Surrogate-model predictions

| Crystal | Method | Remark | Result |
|---|---|---|---|
| KZnF3 (100)/InGaSb2 (001) [zincblende (100)] | surrogate r²SCAN+rVV10 | - | work of separation (WoS) 0.61 J/m2 |
| AlB2 (0001)/YMg (111) | surrogate r²SCAN+rVV10 | - | work of separation (WoS) 3.5 J/m2 |
| Se (10-10)/BaTiF6 (01-12) | surrogate r²SCAN+rVV10 | - | work of separation (WoS) 0.2 J/m2 |
| Pb(001) on W-ended W2B(001) (CuAl2 structure) | surrogate r²SCAN+rVV10 | this method has passed no lab check, and failed one on pairs that react | interfacial cleavage energy 2.22 J/m2 |
| C2/m Nb2Se(001) on P-1 CaGe2O5(010) | surrogate r²SCAN+rVV10 | this method failed a lab check: work of separation | work of separation (WoS) 0.68 J/m2 |
| NaYS2 (0001)/AgAuF4 (112) | surrogate r²SCAN+rVV10 | - | work of separation (WoS) 0.74 J/m2 |
| WP2 (111)/TiIr3 (100) | surrogate r²SCAN+rVV10 | - | work of separation (WoS) 4.07 J/m2 |
| Pa-3 PdSb2(100) on P4/mbm V3B2(100) | surrogate r²SCAN+rVV10 | - | work of separation (WoS) 3.01 J/m2 |
| PdTe2 (0001)/GaAs (111)B | surrogate r²SCAN+rVV10 | this method failed a lab check: work of separation | work of separation (WoS) 0.71 J/m2 |
| TiAl (101) bonded to MgF2 (100) (rutile type) | surrogate r²SCAN+rVV10 | this method failed a lab check: a work of adhesion's change between two substrates | interfacial cleavage energy 0.5 J/m2 |
| BaAg5 (0001)/SrCl2 (111) | surrogate r²SCAN+rVV10 | this method failed a lab check: work of separation | work of separation (WoS) 0.34 J/m2 |
| LiNbO2 (0001)/CuBS2 (103) | surrogate r²SCAN+rVV10 | - | work of separation (WoS) 0.8 J/m2 |